ML-r2SCAN+rVV10 predicts that Rh(111) on LaPO4(001) (monazite structure) (remark: this method failed a lab check) has an ideal work of separation (W_sep) of 0.95 J/m².
an ML model of a learned potential predicts that amorphous Ge–Sb–S (8 at.% Ge, 35 at.% Sb and 57 at.% S) has a dens. of 3.87 g cm⁻³.
ML-r²SCAN gives an Y3Si gate electrode on amorphous zirconia, interfacial oxygen 7 nm⁻² (remark: a learned potential made the glass; this method failed a lab check) a gate electrode EWF of 3.48 eV.
ML-r²SCAN gives CdGeP2 (cadmium germanium phosphide) in #122 a mean linear CTE at room temperature of 5.9 ppm/°C.
ML-r2SCAN+rVV10 predicts that the (10-11) surface of RbSmS2 in R-3m (from the bulk band edges) (remark: 4f levels left out) has an ionisation energy of 4.58 eV.
ML-r²SCAN gives Cs4Mg3Br10 in #64 (remark: without LO-TO splitting) a maximum zone-center phonon frequency (no LO-TO splitting) of 290 cm-1.
ML-r2SCAN with HSE06 band edges gives the TiIr–4H-SiC (000-1) interface (remark: this method failed a lab check) an electron Schottky barrier of 1.17 eV.
ML-r2SCAN+rVV10 gives W2RhTe6 in #65 an unscreened plasma frequency of 2.05 eV.
ML-r²SCAN predicts that a BeZr gate electrode on amorphous hafnium silicate (remark: a learned potential made the glass; this method failed a lab check) has a gate electrode EWF of 3.86 eV.
ML-LDA predicts that Nb6Ca16Al7 in Fm-3m has a shear modulus of 24.9 GPa.
ML-PBEsol gives Nb2V2Ga2CO in #189 a bulk resistivity at room temperature of 64 micro-ohm cm.
ML-HSE06 predicts that antisite uranium on the lithium sublattice in LiTlUS3 in #63 (remark: further charges may be stable) has a (0/−) charge transition level above the VBM of 2.14 eV.